{"compound": "Hg3BeS4", "space_group": "P-43m", "system": "(100) surface", "method": "ML-r²SCAN+rVV10", "ionization potential [eV]": 5.77}
{"compound": "Ca4Ni3In16", "space_group": "P4/mmm", "method": "ML-r²SCAN", "resistivity at 300 K [μΩ cm]": 20.0}
{"compound": "Ba3 Ni2 O5", "space_group": "P4/mmm", "method": "ML-r²SCAN+U", "bulk modulus [GPa]": 97}
{"compound": "Os3Ir on amorphous ZrO2 with 7 O/nm² between them", "method": "ML-r²SCAN", "remark": "a learned potential made the glass; this method failed a lab check", "effective work function [eV]": 5.45}
{"compound": "ScCrO4", "space_group": "Cmm2", "method": "ML-r²SCAN", "mean electron effective mass [electron masses]": 2.56}
{"compound": "Al1 Ge5 Nb4 Sb5", "space_group": "P4/n", "method": "ML-r²SCAN", "bulk modulus [GPa]": 123}
{"compound": "germanium with an Al0.9Ti0.1O1.55 overlayer", "method": "ML-r²SCAN with hybrid band edges", "remark": "a learned potential made the glass; this method failed a lab check", "electron barrier [eV]": 2.38}
{"compound": "Ni4SV3", "space_group": "R3m", "method": "ML-rev-vdW-DF2", "formation energy [eV per atom]": -0.36}